Read every value below as a machine-learned estimate of what the stated method would give, not as a calculation or measurement. Some random noise has been added.

The short answer is that the ML-HSE06 binding energy (neutral pair relative to its separate neutral parts, positive if bound) for one Si atom in place of a host Se atom paired with one Zr atom adsorbed on the sheet at nearest-neighbour distance in monolayer MoSe2 is 1.6 eV.
The ML-r2SCAN number for the segregation energy (negative when the best interface site is more stable than a site inside the semiconductor) of an extra Zn atom between lattice sites sitting between the amorphous Sc0.6La0.4O1.5 film and the Si(001) surface (remark: an idealized interface; a learned potential made the glass) is -2.74 eV.
Here the segregation energy per dopant atom for In substituting for Ge sitting between the TaSi2 (CrSi2 type) film and the Ge(110) surface (remark: an idealized interface) is given by ML-r2SCAN as about -0.68 eV.
For a system consisting of the nearest-neighbour configuration of Zn at a site normally held by Ge and the Li-on-Ge substitution in SiGe, the ML-HSE06 binding energy (neutral pair relative to its separate neutral parts, positive if bound) is about 0.6 eV.
In the case of the ZrGe2 (C49)/Ge(111) interface with Ru at an interstitial site (remark: an idealized interface), the interface segregation energy from ML-r2SCAN is -3.7 eV.
If you need the defect-pair binding energy for S occupying one N site as a nearest neighbour of interstitial H in bulk hexagonal BN (remark: all defects neutral), ML-HSE06 gives 2.2 eV.
Result for a single S interstitial at the interface of Si(110) with an overlayer of Mo (remark: an idealized interface), ML-r2SCAN level, interfacial segregation energy: about -3.49 eV.
The ML-r2SCAN relaxed work of adhesion for Rh(111)/TiO2(110) (rutile structure) with 9.1 atoms/nm² of F between film and substrate (remark: not checked against measurements) is 0.8 J/m2.
For an interface between YGe and Si(110) containing the P-on-Si substitution (remark: an idealized interface), the segregation energy (best interface site versus semiconductor bulk, negative values favour pile-up) expected from ML-r2SCAN is -1.0 eV.
If ML-HSE06 is used for the Ru_i defect in the first coordination shell of an interstitial Fe atom in silicon, the resulting binding energy (drop in energy from two distant neutral defects to one neutral pair) is 1.3 eV.
The ML-HSE06 number for the cluster binding energy (isolated neutral vacancy and dopants minus the neutral cluster) of a complex of one vacancy and three Bi and one Zn on adjoining lattice sites in Ge is about 6.07 eV.
System: an interface holding 11.7 C atoms per square nanometre between Au(001) and α-MoB-type WB(112) (remark: this method has passed no lab check, and failed one on pairs that react); functional: ML-r2SCAN+rVV10; relaxed work of separation (impurity left on the energetically preferred surface): 1.45 J/m2.
As for an interface between Hf5Si3 (Mn5Si3 type) and Si(111) containing Be on a host lattice site (remark: an idealized interface), the minimum segregation energy (interface minus semiconductor interior, at the most favourable site) with ML-r2SCAN comes out at -1.29 eV.
